Estimated by a model fitted to DFT

[ML-r2SCAN+rVV10] Pm-3m LaPb3(110) on a P-3m1 ZrTe2(0001) substrate: work of separation = 0.84 J/m²
[ML-r2SCAN+rVV10] Pm-3m ZrIr3(100) on P-6m2 MoC(10-11): work of separation = 4.91 J/m²
[ML-r2SCAN+rVV10] Pbcn W2C(010) on P21/m ZrS3(001) (remark: this method failed a lab check: work of separation): work of separation = 2.13 J/m²
[ML-r2SCAN+rVV10] I4/mcm SrS2(001) on Pm-3m BaZrO3(110): work of separation = 1.15 J/m²
[ML-r2SCAN+rVV10] La(001) on Ta3N5(011) (pseudobrookite structure) (remark: this method failed its lab check): work of separation = 2.52 J/m²
[ML-r2SCAN+rVV10] Fd-3m C(100) on a Cmc2_1 Gd3GaO6(110) substrate: work of separation = 1.69 J/m²
[ML-r2SCAN+rVV10] Pm-3m TbMg(100) on a Fm-3m MgO(100) substrate (remark: this method failed a lab check: work of separation): work of separation = 1.02 J/m²
[ML-r2SCAN+rVV10] P6_3/mmc Ti2GaC(0001) on a Pm-3n Nb3Te(110) substrate: work of separation = 3.99 J/m²
[ML-r2SCAN+rVV10] Cmcm ScGe(001) on Pnma Nb2C(100): work of separation = 3.22 J/m²
[ML-r2SCAN+rVV10] Pbcn W2C(101) on a R-3m NaTmS2(0001) substrate (remark: this method failed a lab check: work of separation): work of separation = 1.6 J/m²
[ML-r2SCAN+rVV10] I4/mcm Fe2B(001) on a Fm-3m MnS(100) substrate (remark: this method failed a lab check: work of separation): work of separation = 2.11 J/m²
[ML-r2SCAN+rVV10] P4/mmm FePd(001) on an I4/mmm TiAl3(001) substrate: work of separation = 4.81 J/m²
[ML-r2SCAN+rVV10] TiAl(101)/V-terminated V3Si(111) (A15 type) interface (remark: this method has passed no lab check, and failed one on pairs that react): work of separation = 3.7 J/m²
[ML-r2SCAN+rVV10] P-6m2 TaN(10-10) on Fm-3m LaSe(100): work of separation = 1.98 J/m²
[ML-r2SCAN+rVV10] P6/mmm SrPd5(10-10) on Fm-3m TaN(100): work of separation = 3.1 J/m²
[ML-r2SCAN+rVV10] Pnnm Pd2B(010) on a P6/mmm MgB2(0001) substrate: work of separation = 2.53 J/m²
[ML-r2SCAN+rVV10] Pnma CoB(001) on a Fddd TiGe2(010) substrate: work of separation = 3.33 J/m²
[ML-r2SCAN+rVV10] C2/m TiO(20-1) on an I-4 Ni3P(110) substrate: work of separation = 3.05 J/m²
[ML-r2SCAN+rVV10] Pm-3m MgAu(100) on an Im-3m Cr(100) substrate: work of separation = 2.72 J/m²
[ML-r2SCAN+rVV10] Pmmn RuB2(100) on a Fm-3m Mg2Sn(111) substrate (remark: this method failed a lab check: work of separation): work of separation = 1.8 J/m²
[ML-r2SCAN+rVV10] Pnma SrRuO3(010) on Cmc21 Bi2GeO5(100) (remark: this method failed a lab check: work of separation): work of separation = 1.87 J/m²
[ML-r2SCAN+rVV10] C2/m Ni3Sn4(100) on R-3m KTbS2(0001) (remark: this method failed a lab check: work of separation): work of separation = 0.45 J/m²
[ML-r2SCAN+rVV10] Cmcm YSi(111) on a Pnma K2SO4(001) substrate (remark: this method failed a lab check: work of separation): work of separation = 0.42 J/m²
[ML-r2SCAN+rVV10] Cmcm Pd3S(001) on a P-3m1 Sb2Te(0001) substrate: work of separation = 1.64 J/m²
[ML-r2SCAN+rVV10] P6_3/mcm Zr5Si3(0001) on a Fm-3m Co2FeAl(111) substrate: work of separation = 4.15 J/m²
[ML-r2SCAN+rVV10] P-6m2 MoC(11-20) on a P4/mmm TaRu(101) substrate: work of separation = 4.65 J/m²
[ML-r2SCAN+rVV10] Pm-3m Ti3AlC(111) on a P2_1/m Pt6Si5(001) substrate: work of separation = 4.35 J/m²
[ML-r2SCAN+rVV10] Pmmn Cu3Al(100) on a Pm-3m RuAl(110) substrate: work of separation = 3.74 J/m²
[ML-r2SCAN+rVV10] Pm-3m Ni3Ge(111) on a Pnma IrSi(101) substrate: work of separation = 3.64 J/m²
[ML-r2SCAN+rVV10] Fm-3m LaSe(100) on a Pm-3m YMg(100) substrate: work of separation = 1.16 J/m²
[ML-r2SCAN+rVV10] P6/mmm HfB2(0001) on a P6_3/mmc Ta3AlC2(0001) substrate: work of separation = 7.79 J/m²
[ML-r2SCAN+rVV10] F-43m ZnS(100) on a Fm-3m Cs2TeCl6(111) substrate: work of separation = 0.26 J/m²